HfGeAuAl (P-3m1); ML-r²SCAN; minimum unscreened ħω_p over polarizations 2.64 eV
La5C2Br9 (Pnma); ML-r2SCAN+rVV10 shifted to the HSE06 gap; constringence 9.9
Sn2Tc2La (P4/nmm); ML-r²SCAN; B 107 GPa
SrSi(PO4)2 (R3m); ML-r²SCAN; phonon free energy at 100 K 97.8 meV per atom